{"compound": "Au5SrSi", "space_group": "P4/mmm", "system": "paired Sr-on-Au and Au-on-Sr antisites, charge: 0", "method": "ML-DFT-r2SCAN", "site-exchange energy for two neighboring atoms [eV]": 1.96}
{"compound": "a-Ge-Hf-S (27 at.% Hf and 26 at.% S, balance Ge)", "method": "ML-DFT-r2SCAN", "remark": "a learned potential made the glass", "DC dielectric constant": 21.0}
{"compound": "Pd (100)/1L MoSi2N4 contact", "method": "ML-r2SCAN+rVV10 with HSE06 band edges", "remark": "this method failed a lab check", "φBn [eV]": 0.50}
{"compound": "MgTa2O6 (101) [P4_2/mnm] contacted by Os (10-10) [P6_3/mmc]", "method": "ML-r2SCAN+rVV10 with HSE06 band edges", "remark": "this method failed a lab check", "φBn [eV]": 1.18}
{"compound": "BeZnIn2Ag2Se6", "space_group": "Cm", "system": "temperature: 300 K", "method": "ML-r2SCAN+rVV10", "isotope-pure lattice thermal conductivity (LTC) [W/m·K]": 1.16}
{"compound": "NpV6Se8", "space_group": "R-3", "system": "(11-20) surface plane", "method": "ML-RPBE", "E_ads(O) from RPBE [eV]": -0.88}
{"compound": "CsAgF4", "space_group": "Immm", "method": "ML-DFT-r2SCAN", "valence-band hole effective mass [m₀]": 3.6}
{"compound": "TiRe/Si (100) contact, with Mg segregation", "method": "ML-r2SCAN with HSE06 band edges", "remark": "this method failed a lab check", "φBn [eV]": 0.30}
{"compound": "Ba3Sr3Zn4", "space_group": "Amm2", "system": "(100) surface", "method": "ML-DFT-r2SCAN", "surface formation energy [J m⁻²]": 0.42}
{"compound": "Gd2Te2Se", "space_group": "R-3m", "method": "ML-DFT-HSE06", "estimated VBM–CBM gap [eV]": 1.44}
{"compound": "Ta2Pd", "space_group": "R3m", "system": "(10-11) surface plane", "method": "ML-DFT-r2SCAN", "surface formation energy [J m⁻²]": 2.52}
{"compound": "fcc nickel", "system": "dilute solid solution of manganese", "method": "ML-DFT-r2SCAN", "enthalpy of solution from the pure element [eV]": -0.43}
{"compound": "lanthanum calcium borate", "space_group": "C2", "system": "(20-1) surface plane, from the bulk band edges", "method": "ML-DFT-HSE06", "ionization potential (IP) [eV]": 8.37}
{"compound": "Hg2CdZnS4", "space_group": "I-42m", "system": "Cd-site Zr", "method": "ML-DFT-HSE06", "remark": "further charges may be stable", "(1+/0) level relative to the valence band maximum [eV]": 1.39}
{"compound": "GaSb/Al0.75Ga0.25Sb interface, strained to InP (001)", "method": "ML-HSE06 + SOC", "remark": "this method failed a lab check", "valence band offset of the first layer with respect to the second layer [eV]": 0.35}
{"compound": "Cu2Ru3Mn3O16", "space_group": "Cm", "method": "ML-r2SCAN+U", "formation energy from the elements [eV per atom]": -1.23}
{"compound": "Sn (100) bonded to YPO4 (100) (zircon structure)", "method": "ML-r2SCAN+rVV10 with HSE06 band edges", "φBn [eV]": 3.55}
{"compound": "YScSe2", "space_group": "R-3m", "system": "(10-14) surface", "method": "ML-r2SCAN+rVV10", "work function φ [eV]": 2.83}
{"compound": "Ca4Cu3Zn", "space_group": "P-4", "method": "ML-DFT-r2SCAN", "bulk elastic modulus [GPa]": 37.0}
{"compound": "Fm-3m Cu(100) on P-3m1 Ho2O2Se(0001)", "method": "ML-r2SCAN+rVV10 with HSE06 band edges", "remark": "this method failed a lab check; 4f levels left out", "φBn [eV]": 1.44}
{"compound": "Ga2O3 (01-12) [R-3c] contacted by Nb (110) [Im-3m]", "method": "ML-r2SCAN+rVV10 with HSE06 band edges", "remark": "this method failed a lab check", "φBn [eV]": 0.55}
{"compound": "a-Te-Ge-Ga (25 at.% Ge and 12 at.% Ga, balance Te)", "method": "ML-r2SCAN+D3", "remark": "a learned potential made the glass", "energy of formation (E_form) [eV per atom]": -0.04}
{"compound": "Ba8Hf3Nb4O24", "space_group": "C2", "method": "ML-DFT-r2SCAN", "shear modulus μ [GPa]": 84}
{"compound": "selenium monobromide", "space_group": "C2/m", "system": "(20-1) surface plane", "method": "ML-r2SCAN+rVV10", "surface formation energy [J m⁻²]": 0.17}
{"compound": "RaSr2V6O18", "space_group": "C222", "method": "ML-DFT-HSE06", "estimated VBM–CBM gap [eV]": 4.49}
{"compound": "a-HfBON (28.8 at.% Hf, 11.2 at.% B, 31.2 at.% O and 28.8 at.% N)", "method": "ML-r2SCAN+rVV10", "remark": "a learned potential made the glass", "Young's modulus E [GPa]": 148}
{"compound": "amorphous Al66Nb25La9 oxide", "method": "ML-r2SCAN+rVV10", "remark": "a learned potential made the glass", "ρ [g cm⁻³]": 4.09}
{"compound": "barium ditelluride", "space_group": "I4/mcm", "system": "Te-site Sb", "method": "ML-r2SCAN+rVV10 with HSE06 band edges", "remark": "further charges may be stable", "(0/1−) level relative to the valence band maximum [eV]": 0.21}
{"compound": "NbZn3CuSnPd", "space_group": "C2", "system": "(100) surface plane", "method": "ML-DFT-r2SCAN", "surface formation energy [J m⁻²]": 1.30}
{"compound": "SrZr3CS5", "space_group": "Pbam", "system": "(211) surface plane", "method": "ML-r2SCAN+rVV10", "surface formation energy [J m⁻²]": 0.77}
{"compound": "Ag8Fe8O27", "space_group": "P-4m2", "system": "neutral O vacancy, O-rich limit", "method": "ML-DFT-r2SCAN", "defect formation enthalpy ΔHf [eV]": -0.01}